# Neural-network predictions for materials that may not exist (not simulated directly)

Within ML-DFT (r2SCAN), Mo3Cu on amorphous ZrO2 with 4.5 O/nm² between them (remark: a learned potential made the glass; this method failed a lab check) is found to have an effective work function of 4.3 eV.

Within ML-DFT (r2SCAN), Mo3Ni on amorphous HfO2 (remark: a learned potential made the glass; this method failed a lab check) is found to have an effective work function of 3.9 eV.

Zn3Y in contact with amorphous ZrO2 was studied in ML-DFT (r2SCAN) (remark: a learned potential made the glass; this method failed a lab check), where its effective work function equals 3.6 eV.

crystalline Zr3W in contact with amorphous SiO2 was studied in ML-DFT (r2SCAN) (remark: a learned potential made the glass; this method failed a lab check), where its effective work function equals 3.6 eV.

Within ML-DFT (r2SCAN), largely disordered Be3Ni in contact with amorphous SiO2 (remark: a learned potential made the glass; this method failed a lab check) is found to have an effective work function of 4.0 eV.

Within ML-DFT (r2SCAN), crystalline Rh3Cu in contact with amorphous HfO2 (remark: a learned potential made the glass; this method failed a lab check) is found to have an effective work function of 4.8 eV.

Within ML-DFT (r2SCAN), crystalline PtTc on amorphous HfSiO4 with 2 O/nm² between them (remark: a learned potential made the glass; this method failed a lab check) is found to have an effective work function of 5.3 eV.

Fe3Ta on amorphous ZrO2 with 4.5 O/nm² between them was studied in ML-DFT (r2SCAN) (remark: a learned potential made the glass; this method failed a lab check), where its effective work function equals 4.2 eV.

AuBe in contact with amorphous HfSiO4 was studied in ML-DFT (r2SCAN) (remark: a learned potential made the glass; this method failed a lab check), where its effective work function equals 4.2 eV.

Within ML-DFT (r2SCAN), Ir3Y on amorphous HfO2 with 2 O/nm² between them (remark: a learned potential made the glass; this method failed a lab check) is found to have an effective work function of 4.3 eV.

crystalline NbScN2 in contact with amorphous ZrO2, with 2 interfacial O atoms per nm² was studied in ML-DFT (r2SCAN) (remark: a learned potential made the glass; this method failed a lab check), where its effective work function equals 4.2 eV.

Within ML-DFT (r2SCAN), largely disordered Co3Ag in contact with amorphous ZrO2, with 2 interfacial O atoms per nm² (remark: a learned potential made the glass; this method failed a lab check) is found to have an effective work function of 4.5 eV.